Values estimated by a neural network (not first-principles results)

With ML-r2SCAN meta-GGA, we obtain for the cobalt iridium copper silicide CoIrCuSi (F4̄3m, cubic) an electrical resistivity at 300 K of 7.5 uOhm cm.
Calculations on Ti4C5 (I4/m) with ML-GGA-PBEsol yield an electrical resistivity at 300 K of 20.5 uOhm cm.
With ML-r2SCAN meta-GGA, we obtain for CaPdBN (P4/nmm) an electrical resistivity at 300 K of 25.1 uOhm cm.
Calculations on the lanthanum palladium silicide LaPd₆Si₃ (Pmma, orthorhombic) with ML-r2SCAN meta-GGA yield an electrical resistivity at 300 K of 61 uOhm cm.
With ML-GGA-PBEsol, we obtain for Fe₃Zn intermetallic (Fm3̄m, cubic) an electrical resistivity at 300 K of 11.0 uOhm cm.
Calculations on Sr2ZnGeSi2 (Pmm2) with ML-r2SCAN meta-GGA yield an electrical resistivity at 300 K of 49 uOhm cm.
Calculations on YBi₃ intermetallic (P6₃/mmc, hexagonal) with ML-PBEsol+SOC yield an electrical resistivity at 300 K of 48 uOhm cm.
Calculations on the strontium titanium carbide SrTi₃C₄ (P6₃/mmc, hexagonal) with ML-GGA-PBEsol yield an electrical resistivity at 300 K of 28.5 uOhm cm.
Calculations on Ho2MnOs3 (R-3m) with ML-r2SCAN meta-GGA yield an electrical resistivity at 300 K of 59 uOhm cm.
Calculations on YFe₆Co₆ intermetallic (Immm, orthorhombic) with ML-GGA-PBEsol yield an electrical resistivity at 300 K of 12.8 uOhm cm.
With ML-r2SCAN meta-GGA, we obtain for Ca₂Cu₂Zn₁₅ intermetallic (R3̄m, rhombohedral) an electrical resistivity at 300 K of 16.8 uOhm cm.
Calculations on the magnesium germanide Mg₂Ge (P4/mmm, tetragonal) with ML-r2SCAN meta-GGA yield an electrical resistivity at 300 K of 32.7 uOhm cm.